Estimated by a model fitted to DFT

Within ML-r2SCAN+rVV10, a Cu2GeTe3 (010)/Zr5Al3C (10-11) stack is found to have a work of separation of 2.24 J/m².